Neural-network predictions for known or invented materials (not first-principles results):

NiSr₂Zn₂ (C2/m, monoclinic) | ML-r²SCAN | free-carrier plasma frequency: 3.15 eV
C₂TaTc₃ (P3m1, trigonal) | ML-r2SCAN, from the Fermi surface | mean intraband plasma frequency: 4.04 eV
Ca₃Te₂Zr₄ (C2/m, monoclinic) | ML-r²SCAN | free-carrier plasma frequency: 1.88 eV
Al₃Co₄In₉Nb₆Zr₂ (P3m1, trigonal) | ML-r²SCAN | free-carrier plasma frequency: 1.31 eV
AuCo₇PtWZn (P4/nmm, tetragonal) | ML-r²SCAN | Drude plasma frequency calculated with r2SCAN: 3.83 eV
Ca₁₂In₃Zn (P4/mmm, tetragonal) | ML-r²SCAN | free-carrier plasma frequency: 2.42 eV
PtSiSn (F-43m, cubic) | ML-r²SCAN | free-carrier plasma frequency: 6.11 eV
CuGe₂In₃ (Cm, monoclinic) | ML-r²SCAN | free-carrier plasma frequency: 5.30 eV
Be₃CEr₅ (P6₃/mcm, hexagonal) | ML-r²SCAN | free-carrier plasma frequency: 2.11 eV
Zn3Sn (Pm-3m) | ML-r²SCAN | free-carrier plasma frequency: 9.91 eV
AgAs₂RhSr (I-4m2, tetragonal) | ML-r²SCAN | free-carrier plasma frequency: 3.98 eV
HfIr₁₁Sc₃Tc (P4/nbm, tetragonal) | ML-r²SCAN | free-carrier plasma frequency: 4.70 eV
CNb₃Ni₆Ti₃ (Fd-3m, cubic) | ML-r²SCAN | free-carrier plasma frequency: 1.83 eV
SrBaAgMg (P4mm) | ML-r²SCAN | free-carrier plasma frequency: 3.90 eV
K3Ag2I7 (I4/mmm) | ML-r2SCAN+rVV10 | free-carrier plasma frequency: 2.68 eV
TiCoZn (P-3m1) | ML-r²SCAN | free-carrier plasma frequency: 2.73 eV